Estimates from a network trained on simulations for known or invented materials.

With ML-r2SCAN, we obtain for MgZn3Fe3Cu (P4/mbm) (remark: without LO-TO splitting) an ω_max(Γ) of 303 cm-1. Calculations on amorphous Al0.6Si0.4O1.7 on monolayer MoSe2 with ML-r²SCAN with hybrid band edges (remark: a learned potential made the glass; this method failed a lab check) yield a conduction band offset (barrier for electrons) of 2.0 eV. With ML-r2SCAN, we obtain for RbTa(PO4)2 (C2/m) a ΔHf of -2.7 eV/atom. With ML-r²SCAN+U, we obtain for MnPtGa2O6 (Pbam) a predicted bandgap energy of 1.3 eV. With ML-r2SCAN, we obtain for Ta3Al4Cu2Re6B7 (P-4) a modulus of elasticity in shear of 143 GPa. Calculations on calcium dioxide (C2/c) with ML-r2SCAN yield a ΔHf of -2.2 eV/atom. With ML-r2SCAN, we obtain for La5Mg4Sb (P4/mmm) an ωp of 2.5 eV. With ML-r²SCAN+rVV10 with HSE06 band edges, we obtain for hexagonal LaSeF(10-10)/orthorhombic SiS2(100) a valence band offset ΔEv (positive if lower in the substrate) of 1.7 eV. With ML-r2SCAN, we obtain for Pt4Ge3Nb (Fm-3m) a K0 of 176 GPa. With ML-r2SCAN, we obtain for Mg2Ag6Al (P42/mnm) a modulus of elasticity in shear of 27 GPa. With ML-r²SCAN+U and HSE06, we obtain for Ba9Sr3P8O32 (P2/m) a static εr of 12. With ML-r²SCAN+rVV10, we obtain for ML α-In2Se3 (octahedral In down) in contact with Re(10-10) an unrelaxed work of separation W_sep of 4.6 J m-2.